- ordered Ga0.5Al0.5Sb in P-4m2, no. 115, (001) surface plane, from the bulk band edges: ML-r²SCAN+rVV10 IP 4.72 eV